Surrogate-model predictions

Calculations on W (110) [Pm-3n] deposited on orthorhombic HfSi (001) with estimated r²SCAN+rVV10 yield a W_sep of 4.42 J/m². Calculations on tetragonal CuAl2 (101) deposited on cubic TaIr3 (100) with estimated r²SCAN+rVV10 yield a W_sep of 5.03 J/m². Calculations on P-6m2 WC(10-10) on Fm-3m MgO(100) with estimated r²SCAN+rVV10 (remark: this method failed a lab check: work of separation) yield a W_sep of 1.17 J/m². Calculations on I41/a AgTcO4(112) on Pnma YF3(101) with estimated r²SCAN+rVV10 yield a W_sep of 0.68 J/m².